None of the values below was calculated or measured; each is a machine-learned estimate of what the named method would yield. Some random noise has been added.

The ML-estimated r2SCAN value of the work of separation (relaxed, with the impurity staying on whichever surface gives the lower energy) for the W(110)/ZrO2(110) (polar orthorhombic hafnia structure) stack with F impurities at 1.3e15 cm⁻² between the layers (remark: not checked against measurements) is 0.84 J/m².
If ML-estimated HSE06 is used for the nearest-neighbour pair of one H atom in place of a host F atom and the Ti_i defect in CaF2, the resulting binding energy (energy released when two neutral defects form a neutral pair) is about 3.1 eV.
With the ML-estimated r2SCAN functional, the interfacial segregation energy (energy at the preferred interface site, taking the semiconductor interior as zero) for the Sr (fcc)/Si(110) heterointerface hosting the P_Si substitutional defect (remark: an idealized interface) works out to -1.9 eV.
The value we adopt for the ML-estimated r2SCAN interfacial segregation energy of the Ti interstitial at an interface site in the amorphous Al2Hf2O7/Si(001) stack (remark: an idealized interface; a learned potential made the glass) is about -0.5 eV.
